According to ML-r²SCAN, the (001) surface of Hf3MoZn2 [Cmmm] has a surface energy σ of 2.0 J/m².

At the ML-r²SCAN level, the (102) face of Ta₄GeSi [#124] shows a work function φ of 4.2 eV.

At the ML-r2SCAN+rVV10 level, melt-quenched amorphous AlGeTeSe (atomic ratio Al:Ge:Te:Se = 29:23:29:19) (remark: a learned potential made the glass) shows a mass density of 4.6 g/cc.

At the ML-HSE level, amorphous Sb91Ta9 oxide (remark: a learned potential made the glass) shows an estimated electronic band gap taking tail states into account of 3.5 eV.

According to ML-r²SCAN, C₈H₉N₃O [#2] has an isotropic average of the lattice thermal conductivity tensor at 300 K without isotopic disorder (phonon Boltzmann equation, r2SCAN meta-GGA) of 1.9 W/(m K).

At the ML-r2SCAN with HSE06 band edges level, lithium replacing strontium in RaSrAg₂Te₂F₂ [#99] (in the growth that favours it most) (remark: further charges may be stable) shows an energy of defect formation with the Fermi level at the gap centre of 0.4 eV.

According to ML-r²SCAN, Y₃GaSi [#65] has a formation enthalpy of -0.7 eV per atom.

At the ML-r²SCAN level, the (110) surface of Ti2GaAl [P4/mmm] shows a surface energy σ of 1.7 J/m².

At the ML-r2SCAN+rVV10 level, TaB(101) covered by Ag(001) (remark: this method failed a lab check) shows a reversible work per unit area to separate the interface into two free surfaces of 2.5 J/m².

At the ML-r²SCAN level, the AlAs(001)–Ni₂Si interface shows an interface energy of 1.5 J/m².

At the ML-r²SCAN level, a dilute solid solution of selenium in W [#223] shows a solution energy relative to the elemental solute of 2.7 eV.

According to ML-r²SCAN, MgGa2S4 [R-3m] has a formation enthalpy of -1.1 eV per atom.

According to ML-r2SCAN+U and PBEsol+U, AlCoO₄ [#130] has an electronic contribution to the dielectric constant of 11.

At the ML-r2SCAN+rVV10 level, Ho₂Ni₃PtO₁₂ [#65] shows a shear modulus G of 81 GPa.

According to ML-r²SCAN, Nd₃Sc₁₁TeAs₇ [#38] (remark: 4f levels left out) has an estimated VBM–CBM gap of 0.0 eV.

At the ML-r²SCAN level, HfZn₃Ga₇Pt₂₀ [#123] shows an estimated VBM–CBM gap of 0.0 eV.

At the ML-r²SCAN level, a Zr electrode on amorphous Al₂O₃, with 4.5 O/nm² at the interface (remark: a learned potential made the glass; this method failed a lab check) shows an eWF of 3.6 eV.

At the ML-r²SCAN level, the GaAs(001)–Mo₂N interface shows an interface energy of 1.2 J/m².

At the ML-r2SCAN+rVV10 with HSE06 band edges level, KBr(001) covered by Sb(0001) shows an electron barrier height of 3.1 eV.

According to ML-r2SCAN+rVV10, the (0001) face of Rb₂NiVS₄ [#166] has an IP of 3.1 eV.

At the ML-HSE06 with spin–orbit coupling level, Hg₀.₁₈₇₅Zn₀.₃₁₂₅Cd₀.₅S/In₀.₆₈₇₅Ga₀.₃₁₂₅As₀.₃₁₂₅P₀.₆₈₇₅, strained to ZnSe (110) (remark: this method failed a lab check) shows a valence band offset of Hg₀.₁₈₇₅Zn₀.₃₁₂₅Cd₀.₅S with respect to In₀.₆₈₇₅Ga₀.₃₁₂₅As₀.₃₁₂₅P₀.₆₈₇₅ of -1.1 eV.

According to ML-r²SCAN, La₂Ir₄Ge₃As [#164] has a formation enthalpy of -0.8 eV per atom.

According to ML-r2SCAN and HSE06, Eu₂LuO₃F₃ [#33] has an electronic contribution to the dielectric constant of 3.3.

According to ML-HSE, Ba₆Mg₇F₂₆ [#71] has an estimated VBM–CBM gap of 9.3 eV.

At the ML-r²SCAN level, Mg₃Al₄CuPSe₉ [#6] (at 300 K) shows a lattice thermal conductivity κl in the absence of isotopic disorder of 4 W/(m K).

At the ML-r2SCAN+rVV10 level, InGaS₂ [#122] shows a CBM effective mass of 0.3 m_e.

At the ML-r²SCAN level, Ti in Cu at 800 K shows a free energy of solute segregation to grain boundaries of -0.4 eV.

At the ML-r²SCAN level, CaLa8S12 [Cc] shows a shear modulus G of 33 GPa.

At the ML-r2SCAN and r2SCAN+rVV10 level, TiZn₂Se₆ [#8] shows an εs of 17.

At the ML-r²SCAN level, Sr₂Ir₂Si₂B [#12] shows a B0 of 75 GPa.

At the ML-HSE level, YCeF5 [P21/c] shows an estimated VBM–CBM gap of 2.4 eV.

According to ML-r2SCAN+U, K2Co(TeO3)2 [C2/m] has a B0 of 46 GPa.